# Learned estimates of DFT results for known or invented materials

ML-r2SCAN run on Li3Ga7 (R-3m), (0001) surface finished: work function Φ = 3.74 eV